Estimates for ideal, clean interfaces

MoSi2(110) (I4/mmm) deposited on Ga(001) (Cmce); estimated r2SCAN+rVV10; work of separation W_sep 2.3 J/m^2
Ir(111) on Ti-ended Ti2AlC(0001) (211 MAX structure); estimated r2SCAN+rVV10 (remark: this method has passed no lab check, and failed one on pairs that react); work of separation W_sep 6.2 J/m^2